Estimated by a model fitted to DFT

crystal; space group; system; functional; result
cubic In2O3; -; (Ga(In) + N(i)) complex; estimated HSE; association energy ((Ga(In)–N(i))^{×} formed from Ga(In)^{×} + N(i)^{×}, positive means attraction) 0.42 eV
4H-CSi; P6_3mc; (Cl(C) + F(Si)) complex; ML-predicted HSE; association energy ((Cl(C)–F(Si))^{••••} formed from Cl(C)^{•••} + F(Si)^{•}, positive means attraction) 0.94 eV
α-Al2O3; -; (Hf(Al) + Y(Al)) complex; surrogate HSE; association energy ((Hf(Al)–Y(Al))′ formed from Hf(Al)′ + Y(Al)^{×}, positive means attraction) 0.87 eV
InGaZnO4; P2/m; Na on Ga's site next to a vacancy of Ga, an ordered alloy; ML-HSE; association energy (E_F at the VBM, positive means attraction) 2.13 eV
GaN; -; (Si(N) + H(i)) complex; ML-estimated HSE; association energy ((Si(N)–H(i))^{×} formed from Si(N)′ + H(i)^{•}, positive means attraction) 1.37 eV
HfO4Zr; Pc; (N(O) + Zn(Hf)) complex, compositionally ordered alloy; ML-estimated HSE; association energy ((N(O)–Zn(Hf))^{•} formed from N(O)^{•••} + Zn(Hf)′′, positive means attraction) 2.51 eV
β-Ga2O3; C2/m; (Mn(Ga) + Ta(Ga)) complex; surrogate HSE; association energy ((Mn(Ga)–Ta(Ga))^{•} formed from Mn(Ga)′ + Ta(Ga)^{••}, positive means attraction) 1.01 eV
monoclinic HfO2; P21/c; O on Hf's site next to a vacancy of O; ML-HSE; association energy ((O(Hf)–V(O))′ formed from O(Hf)′′ + V(O)^{•}, positive means attraction) 2.47 eV